compound & method & remark & Young's modulus [GPa] \\
\hline
amorphous Ga33Ta15Te24Se28 & ML-r2SCAN+rVV10 & a learned potential made the glass & 42.2 \\
amorphous Si93Ba7 oxide & ML-r2SCAN+rVV10 & a learned potential made the glass & 63 \\
non-crystalline Mo$_{0.65}$Fe$_{0.35}$ & ML-r²SCAN & a learned potential made the glass; the modulus is about 15% above a fully relaxed glass's & 157 \\
Ga$_{0.64}$H$_{0.36}$ glass (2.285 g/cm3) & ML-r2SCAN+rVV10 & a learned potential made the glass & 97 \\
Te$_{0.52}$La$_{0.38}$Zr$_{0.1}$O$_{1.81}$ glass & ML-r2SCAN+rVV10 & a learned potential made the glass & 52.2 \\
non-crystalline W$_{0.47}$Ti$_{0.47}$Zn$_{0.06}$ & ML-r²SCAN & a learned potential made the glass; the modulus is about 15% above a fully relaxed glass's & 129 \\
Sn$_{0.57}$Zr$_{0.43}$O$_{2}$ glass & ML-r2SCAN+rVV10 & a learned potential made the glass & 131 \\
Mg$_{0.63}$La$_{0.2}$Zn$_{0.17}$O$_{1.1}$ glass & ML-r2SCAN+rVV10 & a learned potential made the glass & 102 \\
Ge$_{0.12}$As$_{0.39}$Se$_{0.49}$ glass & ML-r2SCAN+rVV10 & a learned potential made the glass & 17.3 \\
amorphous Fe67P12Mo15C6 & ML-r²SCAN & a learned potential made the glass; the modulus is about 15% above a fully relaxed glass's & 153 \\
Zn$_{0.53}$Sn$_{0.26}$Si$_{0.21}$O$_{1.47}$ glass & ML-r2SCAN+rVV10 & a learned potential made the glass & 98 \\
amorphous La oxynitride with 43% N & ML-r2SCAN+rVV10 & a learned potential made the glass & 64 \\